Machine-learning estimates for materials that may not exist (not calculations).

intermetallic Ca₃Ag₈In (space group R3m), (Ca_Ag + Ag_Ca) defect complex, charge: 0; ML-DFT (r2SCAN); formation energy of a pair of neighbouring anti-site defects 1.0 eV
Li3Nb3Ti4Ge20 (space group Imm2); ML-r²SCAN, quasi-harmonic to first order; mean linear thermal expansion coefficient at room temperature from r2SCAN 12 10⁻⁶/K
Ag with Ba in solid solution (550 K); ML-DFT (r2SCAN); grain-boundary segregation free energy ΔG_seg -1.4 eV
Gd₄NAlC₂ (space group P-6m2); ML-DFT (LDA); predicted energy gap 0.0 eV
Hf₁₀C₄N₅ (space group P1); ML-DFT (PBEsol); resistivity ρ at 300 K 27 micro-ohm cm
KSmO2 (space group P63/mmc); ML-DFT (r2SCAN); high-frequency dielectric constant 3.5
In₀.₀₆₂₅Al₀.₉₃₇₅As₀.₅P₀.₅–In₀.₁₂₅Al₀.₃₁₂₅Ga₀.₅₆₂₅As₀.₇₅P₀.₂₅ heterointerface on a (001) GaP substrate; ML-HSE06 + spin-orbit coupling (remark: this method failed a lab check); valence band offset of In₀.₀₆₂₅Al₀.₉₃₇₅As₀.₅P₀.₅ with respect to In₀.₁₂₅Al₀.₃₁₂₅Ga₀.₅₆₂₅As₀.₇₅P₀.₂₅ -0.6 eV
luzonite-type InGa₃As₄, In-site Mg; ML-DD-RSH-CAM (remark: further charges may be stable); ε(0/−) − E_v 0.0 eV
Ba4In2Te2Se5 (space group P4/mbm), O on In's site; ML-r²SCAN+rVV10 with HSE06 band edges (remark: further charges may be stable); ε(0/−) − E_v 1.0 eV
Ni(001) on V2C(111) (ζ-Fe2N structure); ML-r²SCAN+rVV10 (remark: this method failed a lab check); interface separation energy 4.3 J/m^2
SrB₄N₅H (space group Pnma); ML-DFT (r2SCAN); predicted energy gap 3.5 eV
NbGa₃/AlSb(001) interface; ML-r²SCAN with HSE06 band edges (remark: this method failed a lab check); electron injection barrier 1.0 eV
intermetallic Hf₃Ga(001) surface (space group I4/mmm); ML-DFT (r2SCAN); work function Φ 4.1 eV
a-Al₂O₃ with a Nb₃Pt overlayer; ML-DFT (r2SCAN) (remark: a learned potential made the glass); unrelaxed W_sep 2.6 J/m^2
Cr (space group Pm-3n), Zr at infinite dilution; ML-DFT (r2SCAN); solution energy relative to the elemental solute 2.0 eV
SnS monolayer in contact with Zn(10-10); ML-r²SCAN+rVV10 with HSE06 band edges (remark: this method failed a lab check); electron injection barrier 0.9 eV
amorphous 93La₂O₃–7Al₂O₃ (mol%); ML-r²SCAN+rVV10 (remark: a learned potential made the glass); Young's modulus (Y) 78 GPa
R-3m Bi(01-12) on P63/mmc Mg3BN3(10-12); ML-r²SCAN+rVV10 with HSE06 band edges (remark: this method failed a lab check); electron injection barrier 0.9 eV
a-As₄₃Sn₇Te₅₀; ML-r²SCAN+rVV10 (remark: a learned potential made the glass); energy of formation 0.1 eV per atom
LaAlₓLu₁₋ₓO₃ (x = 0.25)–La₀.₅Y₀.₅Al₀.₂₅Sc₀.₇₅O₃ heterointerface on a (001) KTaO₃ substrate; an ML model of a dielectric-dependent hybrid + spin-orbit coupling (remark: this method failed a lab check); valence band offset of LaAl₀.₂₅Lu₀.₇₅O₃ with respect to La₀.₅Y₀.₅Al₀.₂₅Sc₀.₇₅O₃ 0.4 eV
calcium tin sulfide (Ca₂SnS₃) (space group Immm), Ca-site Y; ML-DD-RSH-CAM (remark: further charges may be stable); ε(+/0) − E_v 2.0 eV
PbZrO₃–SrHfO₃ heterointerface on a (001) LaAl₀.₂₅Sc₀.₇₅O₃ substrate; an ML model of a dielectric-dependent hybrid + spin-orbit coupling (remark: this method failed a lab check); valence band offset of PbZrO₃ with respect to SrHfO₃ 1.3 eV
P4₂/mnm TiO₂(100)/P-31m CaSb₂O₆(10-12) heterojunction; ML-r²SCAN+rVV10 with HSE06 band edges; valence band offset of TiO₂ with respect to CaSb₂O₆ 0.9 eV
LiMgP (space group P-43m), (211) surface; ML-DFT (r2SCAN); valence band maximum below the vacuum level 4.2 eV
Li3NbO4 (space group Pmn21), interstitial H; an ML model of the study of a defect (r²SCAN, against HSE06's band edges) (remark: further charges may be stable); defect formation energy for a midgap Fermi level, minimized over the allowed atomic chemical potentials 1.3 eV
ZrS₃ monolayer in contact with NbN(100); ML-r²SCAN+rVV10; unrelaxed work of adhesion 2.6 J/m^2
intermetallic Ag₃Pd₄Zn (space group I4/mmm); ML-DFT (r2SCAN); bulk modulus B_0 142 GPa
potassium strontium telluride (K₂Sr₂Te₃) (space group R-3m); ML-GW (G₀W₀@HSE06); predicted energy gap 3.8 eV
calcium platinum silicide (Ca₂PtSi) (space group Cmcm); ML-DFT (r2SCAN); G 27 GPa
MgAs₁₅N₁₆ (space group Im-3m); ML-DFT (r2SCAN); ΔH_f 0.3 eV per atom
SrYNi2Zn2 (space group P-3m1); ML-DFT (r2SCAN); predicted energy gap 0.0 eV
O₈H₁₆Au₂N₈Zn (space group C2/m); ML-r²SCAN+rVV10 (remark: without LO-TO splitting); maximum zone-center phonon frequency (no LO-TO splitting) 3719 cm-1